{"compound": "TaN(10-10) (P-62m)/NaMgAs(001), lattice match 2", "method": "ML-r2SCAN+rVV10", "remark": "this method failed a lab check", "work of separation [J/m²]": 1.46}
{"compound": "TiSe(10-10)/UO2F2(0001)", "method": "ML-r2SCAN+rVV10", "remark": "this method failed a lab check", "work of separation [J/m²]": 1.00}